Approximate values: calculated results with some random noise added.

Checked the approximate r2SCAN E_m (3D) for diffusion of the In_Ir-V_Ir complex in fcc Ir (Fm3̄m) and got 2.95 eV.
We consider C migration by the interstitial mechanism in SiGe (F-43m, ordered zinc-blende, charge 0), for which the approximate HSE06 E_m (3D) is 0.8 eV.
As for Pᵢ diffusion in hexagonal BN (P6₃/mmc, q = +1, unpaired electrons: 2), the ΔE_m for migration in the (0 0 1) plane with approximate HSE06 comes out at 0.1 eV.
Approximate r2SCAN predicts the E_m (3D) for diffusion of the Pd_Ni-V_Ni complex in orthorhombic NiSi (Pnma) to be about 2.72 eV.
According to approximate HSE06, the E_mig along [0 0 1] for Na migration by the interstitial mechanism in HfSiO4 (I41/amd, zircon-type, charge +1) equals about 0.05 eV.
The approximate r2SCAN number for the E_m (3D) of Geᵢ diffusion in 3C-SiC (F4̄3m, q = 0) is about 1.62 eV.
The table lists the approximate HSE06 ΔE_m for migration in the (0 0 1) plane for Nᵢ diffusion in bulk 2H-WSe₂ (P6₃/mmc, q = 0, unpaired electrons: 1) as 2.16 eV.
If approximate r2SCAN is used for Fᵢ diffusion in diamond-cubic C (Fd3̄m, q = -1) (remark: r2SCAN's barrier changed by -0.70 eV from the smaller supercell to the larger, so it may not be converged in the cell's size; At the highest saddle the closed shell isn't the lowest electronic state), the resulting E_m (3D) is about 0.66 eV.
The E_mig along [0 1 0] that approximate r2SCAN assigns to Kᵢ diffusion in orthorhombic YF₃ (Pnma, q = +1) is 0.8 eV.
Note that the approximate HSE06 E_m (3D) for Sn migration by the vacancy mechanism in SiC (F-43m, 3C, on Si's site, paired with a vacancy of Si, charge +1, unpaired electrons: 1) is about 8.23 eV.
